A fitted model's guesses for possibly hypothetical materials

Within ML-r2SCAN+rVV10 with HSE06 band edges, Ce(001) on LiF(001) (rock salt structure) is found to have an n-SBH of 4.31 eV.
Within ML-r2SCAN+rVV10 with HSE06 band edges, Hf-terminated SrHfO3(101) with a Zn(0001) overlayer is found to have an n-SBH of 2.52 eV.